All values below are estimates from a machine-learned model of what the named method would give, not calculations or measurements. Some random noise has been added.

Using ML-predicted r²SCAN, we find that the segregation energy (energy change on moving the dopant from inside the semiconductor to its most stable interface site) for substitutional phosphorus at the junction of LaGe (relaxed from COD 7222537) and Si(111) (remark: an idealized interface) is -1.65 eV.
Result for an overlayer of RuAl(110) on CaF2(110) (fluorite type) with 7.2 fluorine atoms per square nanometre at the buried interface (remark: not checked against measurements), ML-predicted r²SCAN level, relaxed separation energy per unit area: about 0.53 J/m^2.
The table lists the ML-predicted r²SCAN relaxed work of separation (cost per unit area of detaching the film, with the impurity on the more favourable face) for Ni(111) deposited over 2.6e14 atoms/cm² of chlorine on Y2SiO5(-111) (X2 oxyorthosilicate type) (remark: not checked against measurements) as about 0.87 J/m^2.
According to ML-predicted HSE06, the complex binding energy (neutral pair from neutral constituents, energy cost of separating the pair) for the Fe–O complex ($\mathrm{Fe_{Si}}$–$\mathrm{O_{i}}$) in zinc-blende Si$_{0.5}$Ge$_{0.5}$ (F$\bar{4}$3m, ordered arrangement of the alloy atoms) equals 0.6 eV.
